Estimated by a model fitted to DFT

* CuAu(101) on Sb2O3(100) (valentinite structure): ML-r2SCAN+rVV10 (remark: this method failed a lab check: a work of adhesion's change between two substrates) work of separation 0.47 J/m²